Task: estimate the ML-r2SCAN meta-GGA result for Ca2Sc2Ge2C (C2/m).
Answer: elastic stiffness constant C66 43.7 GPa

Q: What does ML-r2SCAN+U give for Ni2As5O16 (Fmmm, no. 69)?
A: The elastic stiffness constant C66 is 71.7 GPa.

Q: What does ML-r2SCAN meta-GGA give for CaY5B6 (Cmmm, no. 65)?
A: The elastic stiffness constant C66 is 40.6 GPa.

Task: estimate the ML-r2SCAN meta-GGA result for Mg8ZnInGaCu (Pm, no. 6).
Answer: elastic stiffness constant C66 25.7 GPa

Q: What does ML-r2SCAN meta-GGA give for ScAlZn (Imma, no. 74)?
A: The elastic stiffness constant C66 is 63.9 GPa.

Task: estimate the ML-r2SCAN meta-GGA result for Zr4Al15Zn15 (Cmmm, no. 65).
Answer: elastic stiffness constant C66 59.3 GPa

Q: What does ML-r2SCAN meta-GGA give for YNiRuGa2 (I-4m2)?
A: The elastic stiffness constant C66 is 72.4 GPa.

Task: estimate the ML-r2SCAN meta-GGA result for LaGa6Sn2 (P4/mmm, no. 123).
Answer: elastic stiffness constant C66 15.5 GPa